1. Ba$_{6}$La$_{2}$Al$_{4}$O$_{15}$ (C222$_{1}$): ML-G0W0 with spin-orbit coupling estimated band gap 6.2 eV